Calculated results with some random noise added

hafnium zirconate in #7, pair made of carbon incorporated on the oxygen sublattice and yttrium incorporated on the zirconium sublattice, ordered mixed crystal | approximate HSE06 | (+/−) CTL above the VBM 3.28 eV
cuprite (red copper oxide), pair made of chlorine incorporated on the oxygen sublattice and magnesium incorporated on the copper sublattice | approximate HSE06 (remark: Cl_O–Mg_Cu can rearrange into a lower defect; the host may rearrange around Cl_O(-1); the host may rearrange around Mg_Cu(-1)) | association energy (isolated defects minus complex) for EF at the CBM 0.44 eV
indium gallium zinc oxide in #10, pair made of fluorine incorporated on the oxygen sublattice and the hydrogen interstitial, ordered mixed crystal | approximate HSE06 | association energy (isolated defects minus complex) for F_{O}⁺ + Hᵢ⁺ → (F_{O}-Hᵢ)²⁺ 0.43 eV
elemental silicon-I, pair made of substitutional bismuth and substitutional bismuth | approximate HSE06 | association energy (isolated defects minus complex) for Bi_{Si}⁺ + Bi_{Si}⁺ → (Bi_{Si}-Bi_{Si})²⁺ -0.33 eV
wurtzite gallium mononitride in #186, pair made of oxygen incorporated on the nitrogen sublattice and silicon incorporated on the gallium sublattice | approximate HSE06 | association energy (isolated defects minus complex) for O_{N}⁺ + Si_{Ga}⁺ + 2 e⁻ → (O_{N}-Si_{Ga})⁰ -0.69 eV
copper in #225, interstitial fluorine (Fᵢ) diffusion, fcc | approximate r2SCAN | 3D migration barrier 0.41 eV
zinc blende indium monophosphide in #216, pair made of sulfur incorporated on the phosphorus sublattice and silicon incorporated on the indium sublattice | approximate HSE06 (remark: at or just beyond a band edge in HSE06) | donor ionization energy (+/0) -0.9 eV
wurtzite AlN in P63mc, S on N's site next to a vacancy of N | approximate HSE06 | association energy (isolated defects minus complex) for S_{N}⁰ + V_{N}²⁻ → (S_{N}-V_{N})²⁻ 1.67 eV
SiGe in #216, interstitial palladium (Pdᵢ) diffusion, ordered zinc-blende, q = 0 | approximate r2SCAN | 3D migration barrier 0.24 eV
4H-carborundum in #186, pair made of phosphorus incorporated on the silicon sublattice and a carbon self-interstitial | approximate HSE06 | (+/0) CTL above the VBM 1.53 eV
monoclinic HfO2 in P21/c, Sn on Hf's site next to Sr on Hf's site | approximate HSE06 (remark: the host may rearrange around Sn_Hf–Sr_Hf(0); the host may rearrange around Sr_Hf(0)) | association energy (isolated defects minus complex) for Sn_{Hf}⁰ + Sr_{Hf}⁰ → (Sn_{Hf}-Sr_{Hf})⁰ 0.64 eV
α-quartz SiO2 in P3221, Mg on Si's site next to interstitial H | approximate HSE06 (remark: Mg_Si–H_i(-3) is lower with its parts further apart; the host may rearrange around Mg_Si–H_i(-3); Mg_Si–H_i(-3) may not be converged) | (−/3−) CTL above the VBM 7.62 eV